Estimates, from a fitted model

compound | ML-estimated Debye temperature Θ_D [kelvin]
AuCdSb is 154
BaCu2Ge9 is 281
CdAg2W2I4Cl12 is 128
Rh0.1Ru0.9 is 522
Cu0.05ZrTe1.8S1.2 is 210
Nb2PdPt is 320
MnAlBi2 is 160
MgAlRh is 385
MnSnPd2Au2 is 200
GdNiC is 323
Mg7Cu6Sn5Se20 is 231
AgO2 is 308
YAu4.02Fe0.98 is 200
Rh1.08P0.1Ge0.9 is 342
ZrC0.0455N0.8645 is 579
SrLiS is 317
MnNb2Mo is 367
OsPd3 (Pm-3n) is 334
LaZn2Sn2 is 241
SiPtY is 303
SrAg2HfSe4 is 161
Zr4MnO7 is 511
RhSi2 (Pmmn) is 408
La0.743Fe2.9Co1.1Sb12 is 297